* BaMg6O(AsO4)4 [R-3m]: ML-r2SCAN meta-GGA Debye temperature TD 530 K
* PdPtBi6 [R-3]: ML-r2SCAN meta-GGA Im ε_inter at ħω = 1 eV 68
* YCoIrGe2 [I-4m2]: ML-r2SCAN meta-GGA maximum spin moment within an atomic sphere 0.82 μB
* MgB36N36 [P-3m1]: ML-r²SCAN+rVV10 shifted to the HSE06 gap direct absorption onset at α = 1 μm⁻¹ 3.80 eV
* Au2In3Xe2F19 [P-1]: ML-r²SCAN+rVV10 shifted to the HSE06 gap birefringence at 589 nm 0.27
* ReBrCl3 [Pbca], at T = 300 K: ML-r²SCAN+rVV10 median heat-carrier speed 1.37 km s⁻¹
* BaSrAgPt [Amm2]: ML-r2SCAN meta-GGA Im ε_inter at ħω = 5 eV 3.76
* ZnAu2Al2 [P4/nmm]: ML-r2SCAN meta-GGA minimum reflectance of the dip 62.9 %
* LaHfNbO6 [P42nm]: ML-r2SCAN meta-GGA energy separation between the two highest valence bands 0.051 eV
* Ba2Ga2Au [Immm]: ML-r2SCAN meta-GGA ε2 at 633 nm 15.7
* MgTe5Bi [P4/mmm]: ML-r2SCAN meta-GGA bare Drude plasma energy 5.99 eV
* Ni2SnSe4 [P-1]: ML-r2SCAN meta-GGA −Re(ε)/Im(ε) at a wavelength of 633 nm 0.05